All results below come from a machine-learned surrogate that estimates what the named method would give; none is a calculation or measurement. Some random noise has been added.

For the segregation energy (energy change on moving the dopant from inside the semiconductor to its most stable interface site) for C occupying one Si site at the junction of CuS2 (relaxed from COD 9000742) and Si(001) (remark: an idealized interface), the estimated r2SCAN value is -0.5 eV.
Estimated r2SCAN puts the interfacial dopant segregation energy for Pt at an interstitial site at an interface site in the Pt/Si(111) stack (remark: an idealized interface) at about -2.2 eV.
The short answer is that the estimated r2SCAN work of separation for TiN(001) on ZrO2(-111) (baddeleyite structure) with 2.3 F atoms per square nanometre trapped beneath the film (remark: not checked against measurements) is 0.93 J/m².
For the Zr2Ag/Si(001) heterointerface hosting a single Sb atom replacing Si (remark: an idealized interface), the interface segregation energy (referenced to the dopant inside the semiconductor, negative if the best interface site attracts it) at the estimated r2SCAN level of theory is about -1.2 eV.
